ML-r2SCAN+rVV10 with HSE06 band edges predicts that Ga on Al's site in Ga3AlSb4 (P-43m) (in the growth that favours it most) (remark: further charges may be stable) has a defect formation energy E^f for a mid-gap Fermi level of -0.04 eV.
ML-r2SCAN+rVV10 with HSE06 band edges gives the O interstitial in GeSiS3 (P21/c, monoclinic) (at the chemical potential limit most favorable to the defect) (remark: further charges may be stable) a defect formation energy E^f for a mid-gap Fermi level of 1.39 eV.
an ML model of the study of a defect (r2SCAN+rVV10, against HSE06's band edges) gives Ba-site Ge in KBa15Sr7GdAs16 (P1, triclinic) (remark: further charges may be stable) an energy of formation of the defect with the Fermi energy at the gap centre, in the growth limit that favours it of 1.42 eV.
ML-r2SCAN with HSE06 band edges gives the Ru interstitial in ordered inverse spinel dizinc titanate (at the chemical potential limit most favorable to the defect) (remark: further charges may be stable) a defect formation energy E^f for a mid-gap Fermi level of 2.61 eV.
ML-r2SCAN with HSE06 band edges predicts that B on P's site in BaP8 (P-1) (in the growth that favours it most) (remark: further charges may be stable) has a defect formation energy E^f for a mid-gap Fermi level of 1.77 eV.
an ML model of the study of a defect (r2SCAN, against HSE06's band edges, with one trapped carrier's self-interaction removed) gives Tm-site Sr in BaTm2O4 (Cmcm, orthorhombic) (remark: further charges may be stable) an energy of formation of the defect with the Fermi energy at the gap centre, in the growth limit that favours it of 0.08 eV.
ML-r2SCAN with HSE06 band edges predicts that O-site N in titanium(IV) oxide (TiO2) (P42/mnm, tetragonal) (at the chemical potential limit most favorable to the defect) (remark: further charges may be stable) has a defect formation energy E^f for a mid-gap Fermi level of 2.10 eV.
an ML model of the study of a defect (r2SCAN, against HSE06's band edges) predicts that the H interstitial in HgGa4Sb4Te (R3m, rhombohedral) (remark: further charges may be stable) has an energy of formation of the defect with the Fermi energy at the gap centre, in the growth limit that favours it of 1.64 eV.
ML-r2SCAN+rVV10 with HSE06 band edges predicts that a Te vacancy defect in Zn2SiAg2GeTe6 (Ama2, orthorhombic) (at the chemical potential limit most favorable to the defect) (remark: further charges may be stable) has a defect formation energy E^f for a mid-gap Fermi level of 1.99 eV.
ML-r2SCAN with HSE06 band edges gives Mg-site Ga in MgPdSe2 (P42/mmc, tetragonal) (at the chemical potential limit most favorable to the defect) (remark: further charges may be stable) a defect formation energy E^f for a mid-gap Fermi level of 0.13 eV.
ML-r2SCAN with HSE06 band edges gives a Sb interstitial in Li2CuSbS4 (I-42m, tetragonal) (at the chemical potential limit most favorable to the defect) (remark: further charges may be stable) a defect formation energy E^f for a mid-gap Fermi level of 2.85 eV.
ML-r2SCAN with HSE06 band edges predicts that O-site F in Sc2MoO6 (C2/c, monoclinic) (at the chemical potential limit most favorable to the defect) (remark: further charges may be stable) has a defect formation energy E^f for a mid-gap Fermi level of -0.61 eV.
ML-r2SCAN+rVV10 with HSE06 band edges gives O on Te's site in AlSiTe (R-3m) (in the growth that favours it most) (remark: further charges may be stable) a defect formation energy E^f for a mid-gap Fermi level of 2.13 eV.
an ML model of the study of a defect (r2SCAN, against HSE06's band edges) predicts that interstitial Mg in In2O3 (Ia-3) (remark: further charges may be stable) has an energy of formation of the defect with the Fermi energy at the gap centre, in the growth limit that favours it of -0.58 eV.
ML-r2SCAN+rVV10 with HSE06 band edges predicts that F on Se's site in BaAsSe3 (P21/c) (in the growth that favours it most) (remark: further charges may be stable) has a defect formation energy E^f for a mid-gap Fermi level of 1.22 eV.
ML-r2SCAN with HSE06 band edges predicts that Dy-site Fe in dysprosium sesquisulfide (Dy2S3) (C2/m, monoclinic) (at the chemical potential limit most favorable to the defect) (remark: further charges may be stable) has a defect formation energy E^f for a mid-gap Fermi level of 1.21 eV.